Note: every value here is a machine-learned estimate of the named method's result; none was calculated or measured. Some random noise has been added.

ML-predicted DFT (r2SCAN) work of adhesion (energy per area to part the interface into relaxed surfaces, leaving the impurity where the energy is lower) for the Cu (111)/LiNbO$_3$ (11$\bar{2}$0) interface with an amount of Cl equivalent to 0.13 ML (remark: not checked against measurements): 0.4 J/m2.
The ML-predicted r2SCAN+rVV10 number for the relaxed interfacial work of separation of Rh (111) deposited over 1.4e15 atoms/cm² of B on ZnO (10$\bar{1}$0) (remark: this method failed a lab check: a work of adhesion's change between two substrates) is 2.6 J/m2.
Property: relaxed separation energy per unit area; system: Ir (111) bonded to OsO$_2$ (110) with S at a dose of 6.6e14 cm^-2 in between (remark: this method has passed no lab check, and failed one on pairs that react); ML-predicted r2SCAN+rVV10 value: 0.87 J/m2.
Turning to the Bi (0001)/Al-terminated Nb$_2$AlC (0001) boundary decorated with Cl at 0.43 monolayer coverage (remark: not checked against measurements), the ML-predicted DFT (r2SCAN) work of separation (relaxed separated slabs minus the joined interface, per unit area, with the impurity on its preferred side) amounts to about 0.23 J/m2.
As for β-silicon nitride-type Si$_3$N$_4$ (10$\bar{1}$0) coated with Ru (0001), with 4.5 C atoms per square nanometre at the boundary (remark: this method failed its lab check), the interfacial work of separation (both surfaces relaxed, impurity retained by the one that binds it more strongly) with ML-predicted r2SCAN+rVV10 comes out at about 2.8 J/m2.
The predicted relaxed work of separation for a film of Cr (110) on NiGe (011) with N impurities at 1.1e15 cm⁻² at the interface (remark: this method has passed no lab check, and failed one on pairs that react), using ML-predicted r2SCAN+rVV10, is 1.40 J/m2.
For reference, the ML-predicted DFT (r2SCAN) relaxed work of separation (impurity left on the energetically preferred surface) for an overlayer of Sb (0001) on Hf-terminated HfB$_2$ (0001) with Al at a dose of 9.8e14 cm^-2 at the buried interface (remark: not checked against measurements) is about 1.2 J/m2.
Question: For an overlayer of Pt (001) on IrO$_2$ (100) with an amount of N equivalent to 0.82 ML at the buried interface (remark: not checked against measurements), what is the relaxed work of separation in ML-predicted DFT (r2SCAN)? Answer: 0.1 J/m2.
ML-predicted DFT (r2SCAN) relaxed work of adhesion for Ta (110) bonded to HfC (001) with an amount of C equivalent to 1 ML in between (remark: not checked against measurements): 2.2 J/m2.
Here the work of adhesion (energy per area to part the interface into relaxed surfaces, leaving the impurity where the energy is lower) for Ru (0001) in contact with B-terminated NbB$_2$ (0001) across an interface containing 1.0e15 atoms/cm² of N (remark: this method has passed no lab check, and failed one on pairs that react) is given by ML-predicted r2SCAN+rVV10 as 2.7 J/m2.
We consider La (111) on TiN (001) with B impurities at 9.0e14 cm⁻² between them (remark: this method has passed no lab check, and failed one on pairs that react), for which the ML-predicted r2SCAN+rVV10 relaxed work of separation (impurity left on the energetically preferred surface) is 2.1 J/m2.
